Estimates for ideal, clean interfaces

P63/mmc Mo2GaC(0001) on Pbca PdS2(001) | ML-estimated r²SCAN+rVV10 (remark: this method failed a lab check: work of separation) | work of separation 2.46 J/m²
Pbam Ru5Si3(110) on I-42d CuAlSe2(110) | ML-estimated r²SCAN+rVV10 (remark: this method failed a lab check: work of separation) | work of separation 2.22 J/m²
cubic TmAu(111)/CrB-type TaB(010) | ML-estimated r²SCAN+rVV10 | work of separation 3.51 J/m²
TaN(110) (rock salt structure) covered by Rh(111) | ML-estimated r²SCAN+rVV10 (remark: this method has passed no lab check, and failed one on pairs that react) | work of separation 4.53 J/m²